crystal & method & remark & result \\
\hline
InP$_{0.375}$As$_{0.625}$–In$_{0.8125}$Al$_{0.1875}$As$_{0.9375}$P$_{0.0625}$ heterointerface grown on InAs$_{0.25}$P$_{0.75}$(001) & ML-HSE06 with spin–orbit coupling & this method failed a lab check & conduction band lineup (In$_{0.8125}$Al$_{0.1875}$As$_{0.9375}$P$_{0.0625}$ measured from InAs$_{0.625}$P$_{0.375}$) 0.1 eV \\
Si0.875Ge0.125/Si0.1875Ge0.8125 on Si0.5Ge0.5(110) & ML-HSE06 with spin–orbit coupling & this method failed a lab check & conduction band lineup (Si$_{0.1875}$Ge$_{0.8125}$ measured from Si$_{0.875}$Ge$_{0.125}$) 0.3 eV \\
AlSb$_{0.25}$P$_{0.75}$–Zn$_{0.875}$Mg$_{0.125}$S$_{0.6875}$Te$_{0.3125}$ heterointerface grown on Ge(110) & ML-HSE06 with spin–orbit coupling & this method failed a lab check & conduction band lineup (Zn$_{0.875}$Mg$_{0.125}$S$_{0.6875}$Te$_{0.3125}$ measured from AlP$_{0.75}$Sb$_{0.25}$) 0.1 eV \\
Al$_{0.0625}$In$_{0.9375}$As–In$_{0.1875}$Al$_{0.25}$Ga$_{0.5625}$Sb heterointerface grown on InAs(110) & ML-HSE06 with spin–orbit coupling & this method failed a lab check & conduction band lineup (In$_{0.1875}$Al$_{0.25}$Ga$_{0.5625}$Sb measured from In$_{0.9375}$Al$_{0.0625}$As) 1.1 eV \\
ZnO/Al0.25Ga0.75N on ZnO(10−10) & ML-HSE06 with spin–orbit coupling & this method failed a lab check & conduction band lineup (Al$_{0.25}$Ga$_{0.75}$N measured from ZnO) 0.5 eV \\
Hg0.1875Zn0.8125S/In0.125Al0.3125Ga0.5625P on AlAs0.5P0.5(110) & ML-HSE06 with spin–orbit coupling & this method failed a lab check & conduction band lineup (In$_{0.125}$Al$_{0.3125}$Ga$_{0.5625}$P measured from Hg$_{0.1875}$Zn$_{0.8125}$S) 0.5 eV \\
AlAs$_{0.25}$P$_{0.4375}$Sb$_{0.3125}$–Zn$_{0.6875}$Hg$_{0.3125}$S heterointerface grown on Si$_{0.75}$Ge$_{0.25}$(001) & ML-HSE06 with spin–orbit coupling & this method failed a lab check & conduction band lineup (Hg$_{0.3125}$Zn$_{0.6875}$S measured from AlAs$_{0.25}$P$_{0.4375}$Sb$_{0.3125}$) -0.4 eV \\
InAs–Al$_{0.5}$In$_{0.5}$As heterointerface grown on Al$_{0.5625}$Ga$_{0.4375}$Sb(001) & ML-HSE06 with spin–orbit coupling & this method failed a lab check & conduction band lineup (In$_{0.5}$Al$_{0.5}$As measured from InAs) 0.6 eV \\
Al$_{0.875}$In$_{0.125}$As–Sn$_{0.125}$Si$_{0.875}$ heterointerface grown on Si$_{0.8125}$Ge$_{0.1875}$(001) & ML-HSE06 with spin–orbit coupling & this method failed a lab check & conduction band lineup (Si$_{0.875}$Sn$_{0.125}$ measured from In$_{0.125}$Al$_{0.875}$As) -0.2 eV \\
Ge$_{0.21875}$Si$_{0.78125}$–Ge$_{0.59375}$Si$_{0.40625}$ heterointerface grown on GaP(001) & ML-HSE06 with spin–orbit coupling & this method failed a lab check & conduction band lineup (Si$_{0.40625}$Ge$_{0.59375}$ measured from Si$_{0.78125}$Ge$_{0.21875}$) 0.2 eV \\
Al$_{0.875}$Ga$_{0.125}$As$_{0.875}$P$_{0.125}$–Ga$_{0.8125}$Al$_{0.1875}$As heterointerface grown on GaP(001) & ML-HSE06 with spin–orbit coupling & this method failed a lab check & conduction band lineup (Al$_{0.1875}$Ga$_{0.8125}$As measured from Al$_{0.875}$Ga$_{0.125}$As$_{0.875}$P$_{0.125}$) 0.4 eV \\
In$_{0.8125}$Al$_{0.125}$Ga$_{0.0625}$As–GaSb heterointerface grown on InAs(001) & ML-HSE06 with spin–orbit coupling & this method failed a lab check & conduction band lineup (GaSb measured from In$_{0.8125}$Al$_{0.125}$Ga$_{0.0625}$As) 0.8 eV \\
MgS–In$_{0.6875}$Al$_{0.3125}$As$_{0.6875}$P$_{0.3125}$ heterointerface grown on InP(110) & ML-HSE06 with spin–orbit coupling & this method failed a lab check & conduction band lineup (In$_{0.6875}$Al$_{0.3125}$As$_{0.6875}$P$_{0.3125}$ measured from MgS) -0.6 eV \\
CdSe–Al$_{0.25}$In$_{0.75}$As heterointerface grown on GaSb(001) & ML-HSE06 with spin–orbit coupling & this method failed a lab check & conduction band lineup (In$_{0.75}$Al$_{0.25}$As measured from CdSe) 0.1 eV \\
Ge$_{0.3125}$Si$_{0.6875}$–Ge$_{0.53125}$Si$_{0.46875}$ heterointerface grown on Si$_{0.625}$Ge$_{0.375}$(001) & ML-HSE06 with spin–orbit coupling & this method failed a lab check & conduction band lineup (Si$_{0.46875}$Ge$_{0.53125}$ measured from Si$_{0.6875}$Ge$_{0.3125}$) 0.2 eV \\
GaAs0.4375P0.5625/Al0.5625Ga0.4375As0.8125P0.1875 on GaAs0.375Sb0.625(001) & ML-HSE06 with spin–orbit coupling & this method failed a lab check & conduction band lineup (Al$_{0.5625}$Ga$_{0.4375}$As$_{0.8125}$P$_{0.1875}$ measured from GaAs$_{0.4375}$P$_{0.5625}$) 0.2 eV \\
Cd$_{0.5}$Hg$_{0.5}$S–Hg$_{0.1875}$Cd$_{0.1875}$Mg$_{0.625}$S$_{0.9375}$Te$_{0.0625}$ heterointerface grown on ZnTe(001) & ML-HSE06 with spin–orbit coupling & this method failed a lab check & conduction band lineup (Hg$_{0.1875}$Cd$_{0.1875}$Mg$_{0.625}$S$_{0.9375}$Te$_{0.0625}$ measured from Hg$_{0.5}$Cd$_{0.5}$S) 0.9 eV \\
Si0.3125Ge0.6875/Ge on Si(110) & ML-HSE06 with spin–orbit coupling & this method failed a lab check & conduction band lineup (Ge measured from Si$_{0.3125}$Ge$_{0.6875}$) 0.0 eV \\
Ga$_{0.0625}$In$_{0.9375}$As–Al$_{0.1875}$In$_{0.8125}$As heterointerface grown on GaSb(001) & ML-HSE06 with spin–orbit coupling & this method failed a lab check & conduction band lineup (In$_{0.8125}$Al$_{0.1875}$As measured from In$_{0.9375}$Ga$_{0.0625}$As) 0.3 eV \\
Ga$_{0.4375}$Al$_{0.5625}$N–ZnO heterointerface grown on ZnO(0001) & ML-HSE06 with spin–orbit coupling & this method failed a lab check & conduction band lineup (ZnO measured from Al$_{0.5625}$Ga$_{0.4375}$N) -1.0 eV \\
Zn0.375Cd0.625Se/In0.3125Al0.6875P0.5625Sb0.4375 on AlP(110) & ML-HSE06 with spin–orbit coupling & this method failed a lab check & conduction band lineup (In$_{0.3125}$Al$_{0.6875}$P$_{0.5625}$Sb$_{0.4375}$ measured from Zn$_{0.375}$Cd$_{0.625}$Se) 0.1 eV \\
In0.1875Al0.8125P/Si on Ge(110) & ML-HSE06 with spin–orbit coupling & this method failed a lab check & conduction band lineup (Si measured from In$_{0.1875}$Al$_{0.8125}$P) -0.3 eV \\
Ge–ZnSe$_{0.625}$S$_{0.375}$ heterointerface grown on In$_{0.125}$Ga$_{0.875}$As(001) & ML-HSE06 with spin–orbit coupling & this method failed a lab check & conduction band lineup (ZnS$_{0.375}$Se$_{0.625}$ measured from Ge) 0.2 eV \\
Ga$_{0.875}$In$_{0.125}$As–In$_{0.25}$Al$_{0.75}$As$_{0.1875}$P$_{0.8125}$ heterointerface grown on GaAs(001) & ML-HSE06 with spin–orbit coupling & this method failed a lab check & conduction band lineup (In$_{0.25}$Al$_{0.75}$As$_{0.1875}$P$_{0.8125}$ measured from In$_{0.125}$Ga$_{0.875}$As) 0.1 eV \\